Estimates, from a fitted model

# ML-estimated highest optical mode frequency [cm⁻¹]; ML-estimated θ_D [K]
CuNiH21C17 3279 323
Lu2Ti2S7 387 290
CsCrSe2 (R-3m) 252 221
Ba2NaO6Cl 843 363
MnSeS3 450 262
HAg3(IrO3)2 1297 230
Tm2FeCoO6 675 448
HgH (mercury monohydride) 1036 113
GdN2 1108 408
BiBr2 179 117
ZnY2S4 359 312
SeF4 (selenium tetrafluoride) 756 184
Cs2AuCl5 340 118
K2SnH6 1641 264
Al11Ga2Sb7P6 432 354
La3Mo(IO2)3 833 228